crystal; space group; system; functional; ΔEf [eV]
NaZr8VC8Sb2; P3m1; neutral Na vacancy, Na-rich; ML-r2SCAN meta-GGA; 0.29
Sc3Zr5N8; R-3m; neutral N vacancy, N-rich; ML-r2SCAN meta-GGA; 3.92
Mg3Au6Ga; P42; V_Mg^×, μ_Mg at the Mg-rich limit; ML-DFT (PBEsol); 1.60
orthorhombic Ag8SnSe6; -; V_Se^×, μ_Se at the Se-rich limit; ML-r2SCAN meta-GGA; 1.15
CuNb2O6; P21/c; neutral O vacancy, O-rich; ML-r²SCANh; 3.65
LaBO3; Cmcm; neutral B vacancy, B-rich; ML-r2SCAN meta-GGA; 9.32
Sc4O7; P-1; neutral Sc vacancy, Sc-rich; ML-r2SCAN meta-GGA; 13.08
LaFe3Ga2; P6/mmm; neutral La vacancy, La-rich; ML-r2SCAN meta-GGA; 3.12
ZnTi3N4; Cmmm; V_N^×, μ_N at the N-rich limit; ML-r2SCAN meta-GGA; 2.41
Pt3CuSn; C2/c; V_Pt^×, μ_Pt at the Pt-rich limit; ML-r2SCAN meta-GGA; 0.68
Ca2Ir3O8; R-3m; V_O^×, μ_O at the O-rich limit; ML-r2SCAN meta-GGA; 3.14
BiSbTe3; P-31m; V_Te^×, μ_Te at the Te-rich limit; ML-r2SCAN meta-GGA; 1.62